Approximate values: calculated results with some random noise added.

The hole barrier from the lower sheet into the upper that approximate r2SCAN+rVV10 with HSE06 band edges assigns to the 2D heterostructure WSeS/GaSe (remark: this method failed a lab check: barrier for holes) is about -0.2 eV.
The approximate r²SCAN data give the metastable transition level above valence band (+1/0) for interstitial O next to interstitial O in β-Ga2O3 (C2/m) as about 0.6 eV.
System: a boron–oxygen defect pair (B_Si–O_N) in beta-trisilicon tetranitride (remark: the host may rearrange around O_N(-1)); functional: approximate HSE; binding energy (positive if they attract) (B_Si(-1) + O_N(-1) → B_Si–O_N(-2)): -0.61 eV.
[approximate r²SCAN] The activation energy of diffusion for migration of the Au_W–v_W pair in bcc wolfram (Im-3m) is about 4.7 eV.
Applied to a phosphorus–yttrium defect pair (P_Ge–Y_Ge) in α-quartz germanium(IV) oxide, approximate HSE gives the transition level above valence band (+1/0) as about 1.0 eV.
In the approximate HSE description of Au migration by the interstitial mechanism in SnO2 (P42/mnm, rutile, charge +3), the migration barrier (along [0 0 1]) is about 1.5 eV.
The entry for W5Si3 on a Si(111) substrate, with Ag segregation (remark: this method failed its lab check) records the approximate r2SCAN with HSE06 band edges electron barrier as 0.32 eV.
What does approximate HSE give for the binding energy (positive if they attract) (C_Si(0) + Co_i(0) → C_Si–Co_i(0)) of a carbon–cobalt defect pair (C_Si–Co_i) in diamond cubic elemental silicon? 0.30 eV.
